Estimates, from a fitted model

# ML-estimated formation enthalpy [eV/atom]; ML-estimated bulk modulus [GPa]
V6Ru: -0.19, 196
P4.96N0.04O8: -1.9, 13.9
Rb4SrMg2H10: -0.38, 22.4
AgMgAsH12O10: -1.2, 34.1
Mg2SiS4: -1.4, 60
Ni2As: -0.29, 165
LiGe3HO7: -1.9, 76
Pt2Sn: -0.45, 176
V2Te4Si (P21/c, monoclinic): -0.44, 43.6
Mg2Sb2O7 (P-1): -2.2, 155
NaZr6NbGe2O19: -3.2, 167
W0.9Fe0.1H2 (I4/mmm, tetragonal): 0.09, 169
Ta1.99Nb0.01H0.94 (C222): -0.12, 207
DySb3: -0.64, 57
Tl2CoSb2PbF18: -2.2, 25.7
Tm4Al10Cu2O23: -3.3, 184
MgTe6S13: -0.12, 19.2
K2MoO3Se: -1.9, 22.9
AgSiSN: -0.52, 65
BaW2Se5: -0.9, 48.3
Na2Mo3O10: -2.0, 42.3
GaCu: -0.13, 106
Rb3N: 0.08, 10.1
Bi2NiO4: -1.3, 66